GaSbO4 in I41/a, Sb_i, under the most favorable growth conditions for the defect / ML-r2SCAN with HSE06 band edges (remark: further charges may be stable) / formation energy with Fermi level at valence band top (charge +1): 2.82 eV
Li2HfTeO6 in Fd-3 / ML-r2SCAN+rVV10 / volume: 10.6 Å³/atom
Ba2PtGa3Ti4 in P63mc / ML-r2SCAN meta-GGA / interband ε2 (0.75 eV): 36.7
Ca4BiTe2Cl in I4/mmm / ML-r2SCAN+rVV10 / electron mass (along c): 0.49 m_e